# Properties predicted by machine learning for known or invented materials (not simulated directly)

- amorphous B₀.₆In₀.₂₃Hf₀.₁₇O₁.₅₈₅: ML-r2SCAN with HSE06's shift (remark: a learned potential made the glass; this method failed a lab check) predicted optical band gap (Tauc) 4.90 eV
- SrZnGa₂Sn intermetallic (Imm2): ML-r²SCAN E_f -0.39 eV per atom
- ScPd₂Sn intermetallic (Fm3̄m): ML-PBEsol bulk modulus K 142 GPa
- cesium cadmium scandium arsenide CsCdSc₂As₃ (Ama2): ML-r2SCAN+rVV10 predicted E_gap 0.63 eV
- La₄Rh₅Al₂ intermetallic (P2/m): ML-r²SCAN intrinsic resistivity at 300 K 61 μΩ-cm
- Cs2Te5 (C2/m): ML-r²SCAN electron effective mass m* 0.31 m_e
- YTiNbO6 (P-31c): ML-r²SCAN average LTC at 300 K excluding isotope scattering, from r2SCAN Boltzmann transport calculations 4.5 W/mK
- monoclinic SrBi₂O₄(100) on cubic GaSb(110): ML-r2SCAN+rVV10 with HSE06 band edges valence band discontinuity ΔEv (positive if higher in SrBi₂O₄) -2.48 eV
- Cd₂SeTe(110)/ZrOs interface: ML-r²SCAN specific interface energy γi 0.44 J/m2
- ordered Ge₀.₂₅Si₀.₇₅ (P4̄m2), As dopant on a Ge site: ML-r2SCAN with HSE06 band edges (remark: further charges may be stable) (+1/0) thermodynamic transition level above the valence band edge 0.90 eV
- cubic AlAs(110) on trigonal MgAl₂C₂(0001): ML-r2SCAN+rVV10 with HSE06 band edges valence band discontinuity ΔEv (positive if higher in AlAs) -0.39 eV
- trigonal Ta₂C(0001) on tetragonal CdZnTe₂(001) [zincblende (100)]: ML-r2SCAN+rVV10 with HSE06 band edges (remark: this method failed a lab check) electron Schottky barrier 0.62 eV
- Mg4Mn3Ga3 (Cmmm), (110) surface: ML-r²SCAN E_surf 1.04 J/m2
- AlAs0.9375Sb0.0625/In0.5625Al0.3125Ga0.125P on GaAs(001): ML-HSE06 + spin-orbit coupling (remark: this method failed a lab check) valence band discontinuity ΔEv (positive if higher in AlAs₀.₉₃₇₅Sb₀.₀₆₂₅) 0.26 eV
- Ba₃Zn₁₂Ir₂Rh₄Au₄ (I4/mmm): ML-r²SCAN plasma frequency ωp 3.24 eV
- InSbO3 (R3m): ML-r2SCAN+rVV10 E_f -1.59 eV per atom